Properties predicted by machine learning (not first-principles results):

| crystal | theory | unrelaxed work of adhesion [J/m^2] |
|---|---|---|
| MoSi2N4 monolayer on a Cu (111) electrode | ML-r2SCAN+rVV10 | 0.44 |
| GeSe monolayer on a Ni (100) electrode | ML-r2SCAN+rVV10 | 3.47 |
| monolayer SnS2 on Ti2CCl2 | ML-r2SCAN+rVV10 | 0.23 |
| WSe2 monolayer on an Au (100) electrode | ML-r2SCAN+rVV10 | 0.70 |